| crystal | theory | result |
|---|---|---|
| BAs(110)/InGaN₂(010) [wurtzite (10-10)] interface | ML-r2SCAN+rVV10 with HSE06 band edges | Ev(BAs) - Ev(InGaN₂) 1.3 eV |
| RbF(100)/trigonal GeO₂(101̄0) interface | ML-r2SCAN+rVV10 with HSE06 band edges | Ev(RbF) - Ev(GeO₂) 0.1 eV |